## Hf(0001) on AlN(11−20) (wurtzite structure)
ML-r²SCAN+rVV10 results
remark: this method failed a lab check
interfacial cleavage energy: 2.72 J/m²